Rough figures, taken from calculations and perturbed at random

Within approximate hybrid DFT (HSE06), the (v_Al–Ge_Al) defect complex in aluminum nitride (remark: v_Al can rearrange into a lower defect) is found to have a binding energy (positive if they attract) (Ge_Al(+1) + v_Al(0) → Ge_Al–v_Al(+1)) of 0.37 eV.
Within approximate hybrid DFT (HSE06), the (N_O–Mg_Si) defect complex in alpha-quartz silica (#154) (remark: Mg_Si–N_O can rearrange into a lower defect; the host may rearrange around Mg_Si(+1); a lower state of Mg_Si(+1) may be missing) is found to have a binding energy (positive if they attract) (Mg_Si(+1) + N_O(+1) → Mg_Si–N_O(+2)) of 4.3 eV.
Within approximate hybrid DFT (HSE06), the (Sr_Hf–N_O) defect complex in ferroelectric orthorhombic hafnium oxide is found to have a binding energy (positive if they attract) (N_O(0) + Sr_Hf(-2) → N_O–Sr_Hf(-2)) of 0.42 eV.
Within approximate hybrid DFT (HSE06), interstitial vanadium next to substitutional Au in silicon is found to have a binding energy (positive if they attract) (between neutral defects) of 2.13 eV.
C on O's site next to C on O's site in HfZrO4 (Pc) (an ordered alloy) was studied in approximate hybrid DFT (HSE06) (remark: the host may rearrange around C_O–C_O(+8); C_O–C_O(+8) may not be converged; the host may rearrange around C_O(+4); a level of C_O–C_O may be missing), where its binding energy (positive if they attract) (C_O(+4) + C_O(+4) → C_O–C_O(+8)) equals -0.79 eV.
Within approximate hybrid DFT (HSE06), Ge on Ga's site next to Zr on Ga's site in beta-Ga2O3 (C2/m) is found to have a binding energy (positive if they attract) (between neutral defects) of -0.22 eV.
The (Sc_Ga–Sc_Ga) defect complex in gallium nitride was studied in approximate hybrid DFT (HSE06), where its binding energy (positive if they attract) (Fermi level at the valence band's top) equals 0.38 eV.